Properties predicted by machine learning (not simulated directly).

crystal; symmetry; system; functional; remark; (0/-1) acceptor level above the valence band [eV]
Bi2Te3; P-3c1; Bi vacancy; ML-DFT-HSE06; further charges may be stable; 0.15
Ho₂O₇Se₂; Pba2; substitutional N on the O site; ML-r²SCAN+rVV10 with HSE06 band edges; "further charges may be stable; 4f levels left out"; 1.70
ordered Sr₀.₆Ca₀.₄O; Immm; O interstitial; ML-r²SCAN with HSE06 band edges; further charges may be stable; 2.55
barium tungsten oxide BaWO₄; I4₁/a; substitutional N on the O site; ML-r²SCAN with HSE06 band edges; further charges may be stable; 2.65
yttrium scandium nitride Y₅ScN₆; C2/m; substitutional C on the N site; ML-DFT-HSE06; further charges may be stable; 0.70
Ga8As7P; F-43m; N on As's site; ML-r²SCAN with HSE06 band edges; further charges may be stable; 1.49
SnS₂O₆; P2₁/c; interstitial Ir; ML-r²SCAN with HSE06 band edges; further charges may be stable; 3.34
BeLi₂SiS₄; Pc; substitutional Cr on the Si site; ML-r²SCAN with HSE06 band edges; further charges may be stable; 2.49
Mg₂S₂O₄; P2₁/c; O on the Mg site; ML-DFT-HSE06; further charges may be stable; 2.06
ordered Ge₀.₃₁₂₅Si₀.₆₈₇₅; P1; substitutional N on the Ge site; ML-DFT-HSE06; further charges may be stable; 0.70
cubic perovskite SrSiO₃; -; substitutional Li on the Sr site; ML-DFT-HSE06; further charges may be stable; 0.16
Tl₆TaSbO₈; P6₃; substitutional Co on the Ta site; ML-r²SCAN with HSE06 band edges; further charges may be stable; 0.82
Hg₄Ag₂AlLaS₈; P2₁; Al monovacancy; ML-r²SCAN+rVV10 with HSE06 band edges; further charges may be stable; 0.81
gallium telluride Ga₂Te₃; Cc; substitutional Cr on the Ga site; ML-r²SCAN+rVV10 with HSE06 band edges; further charges may be stable; 0.55
CuLiCO₃; P2₁/c; interstitial H; ML-DFT-HSE06; further charges may be stable; 1.44
ZnSiO3; C2/c; N on O's site; ML-r²SCAN with HSE06 band edges; further charges may be stable; 2.28
Cd₂Mg₂Te₃Se; C2; Se on the Cd site; ML-r²SCAN+rVV10 with HSE06 band edges; further charges may be stable; 1.61
RhSbP; P2₁/c; substitutional O on the P site; ML-r²SCAN with HSE06 band edges; further charges may be stable; 0.36
barium indium oxide BaIn₂O₄; Pnma; In on the Ba site; ML-DD-RSH-CAM; further charges may be stable; 3.80
yttrium bismuth oxide YBiO₄; P2/c; substitutional N on the O site; ML-DFT-HSE06; further charges may be stable; 1.95
SiSe₂; C222₁; substitutional N on the Se site; ML-r²SCAN with HSE06 band edges; further charges may be stable; 0.71
bismuth copper tungsten oxide BiCuW₂O₈; P1̄; substitutional C on the O site; ML-r²SCAN with HSE06 band edges; further charges may be stable; 0.65
hafnium selenide HfSe₃; P2₁/m; substitutional P on the Se site; ML-DD-RSH-CAM; further charges may be stable; 0.50
gallium titanium oxide Ga₄TiO₈; C2/m; Ga on the Ti site; ML-r²SCAN with HSE06 band edges; further charges may be stable; 1.24
Ra3Mo2O6N2; R-3m; N on Ra's site; ML-r²SCAN with HSE06 band edges; further charges may be stable; 2.01
gallium aluminum oxide GaAlO₃; C2/m; substitutional Ni on the Al site; ML-DFT-HSE06; further charges may be stable; 1.69
BaS2; C2/c; P on S's site; ML-DFT-HSE06; further charges may be stable; 1.54
In(SeO3)(OH); P-1; Cl on O's site; ML-r²SCAN with HSE06 band edges; further charges may be stable; 3.37
ZnGe₂O₅; P1̄; substitutional Al on the Ge site; ML-DFT-HSE06; further charges may be stable; 0.82
ZnGaPS; R3m; Ga vacancy; ML-DFT-r2SCAN; further charges may be stable; 0.70
strontium indium vanadium oxide Sr₂InVO₆; P3m1; In on the vanadium site; ML-DFT-HSE06; further charges may be stable; 0.57
gold chloride AuCl; I4₁/amd; interstitial Cu; ML-r²SCAN+rVV10 with HSE06 band edges; further charges may be stable; 1.83